Values estimated by a neural network for materials that may not exist:

ML-r2SCAN predicts that a (01-12)-oriented rhombohedral InOCl surface (space group R-3m) has a position of filled surface states above the valence band edge of 0.368 eV.
ML-HSE06 gives NiSb2O6 (space group P42/mnm) an estimated SOC-corrected minimum direct gap of 2.83 eV.
ML-r2SCAN gives rhombohedral Ba3SrPd8 intermetallic (space group R3m) an estimated E_g (with SOC) of 0.00 eV.
ML-r2SCAN gives rhombohedral Ti3Fe8Ga intermetallic (space group R3m) a ⟨ε_2^inter⟩ (800–2500 nm) of 47.2.